Ho2Se2S in I212121 was studied in ML-r²SCAN+rVV10, where its E_CB2 − E_CB1 equals 0.7 eV.
K2AsBr5 in P21 was studied in ML-r²SCAN+rVV10, where its E_CB2 − E_CB1 equals 0.2 eV.
Within ML-DFT (r2SCAN), K3In2AsP2O12 in C2/c is found to have an E_CB2 − E_CB1 of 1.2 eV.
Within ML-r²SCAN+rVV10, NaLi2AsCl7F in P-1 is found to have an E_CB2 − E_CB1 of 2.5 eV.
Ge9Pd2PbO24 in C2 was studied in ML-DFT (r2SCAN), where its E_CB2 − E_CB1 equals 0.3 eV.
Rb2CeBr4Cl2 in C2/m was studied in ML-r²SCAN+rVV10, where its E_CB2 − E_CB1 equals 0.1 eV.
Rh3CuSnS7 in P63 was studied in ML-DFT (r2SCAN), where its E_CB2 − E_CB1 equals 0.1 eV.
LiCa2SbI8 in P2/m was studied in ML-r²SCAN+rVV10, where its E_CB2 − E_CB1 equals 0.2 eV.
Within ML-DFT (r2SCAN), La2MgHfO6 in P21/c is found to have an E_CB2 − E_CB1 of 0.0 eV.
Ag2U2O7 in P-1 was studied in ML-DFT (r2SCAN), where its E_CB2 − E_CB1 equals 0.1 eV.
Within ML-r²SCAN+rVV10, CsLi2LaI6 in I4122 is found to have an E_CB2 − E_CB1 of 0.0 eV.
Fr2CeSiTe4 in P2/m was studied in ML-r²SCAN+rVV10, where its E_CB2 − E_CB1 equals 0.2 eV.